Rough figures, taken from calculations and perturbed at random.

At the approximate r2SCAN+rVV10 level, the work of interfacial separation for Cu₃Sn (021) (Pmmn)/Sb₂Se₃ (100) (Pnma) (remark: this method failed a lab check: work of separation) is 0.77 J m-2.
When I4/mcm Ta2B(101) on P-4m2 Ga2AsP(100) [zincblende (110)] (remark: this method failed a lab check: work of separation) is treated with approximate r2SCAN+rVV10, the work of interfacial separation is about 3.2 J m-2.
Modelling CdZnTe₂ (001) (P4̄m2) [zincblende (100)]/Ge (100) (Fd3̄m) with approximate r2SCAN+rVV10, one finds that the work of interfacial separation is about 1.1 J m-2.
Result for Ir (111) (Fm3̄m)/LaZn (111) (Pm3̄m), approximate r2SCAN+rVV10 level, work of interfacial separation: about 3.03 J m-2.
The work of separation (WoS) for Pb (001) in contact with Mo₂B (101) (CuAl2 structure), according to approximate r2SCAN+rVV10, is 2.7 J m-2.
For Au(111) on WO3(010) (monoclinic tungsten trioxide structure) (remark: this method failed a lab check: a work of adhesion's change between two substrates), the approximate r2SCAN+rVV10 work of separation (WoS) is about 0.4 J m-2.
For the work of interfacial separation of SiO₂ (001) (I4̄2d)/KCl (100) (Fm3̄m), approximate r2SCAN+rVV10 yields 1.16 J m-2.
Question: For CoAl (110) in contact with TiSi-terminated Ti₅Si₃ (101̄1) (Mn5Si3 structure), what is the work of separation (WoS) in approximate r2SCAN+rVV10? Answer: about 2.71 J m-2.
We consider Si₃Ge (112) (P4̄m2) [diamond structure (110)]/CdTe (110) (F4̄3m), for which the approximate r2SCAN+rVV10 work of interfacial separation is about 0.8 J m-2.
Question: For Pm (0001) (P6₃/mmc)/NbN (100) (Fm3̄m), what is the work of interfacial separation in approximate r2SCAN+rVV10? Answer: about 2.4 J m-2.
